FeSnP in P-62m by ML-r2SCAN -> shear modulus 57 GPa
CuMgGe3Po5 in P21/c by ML-r2SCAN -> formation energy -0.04 eV/atom